{"compound": "RaReH9", "space_group": "P6_3/mmc, hexagonal", "method": "ML-r2SCAN", "strongest infrared line's intensity [km/mol]": 1853}
{"compound": "Li12Mg5Zn4S15", "space_group": "Imm2, orthorhombic", "method": "ML-HSE06", "reflectance below the gap": 0.111}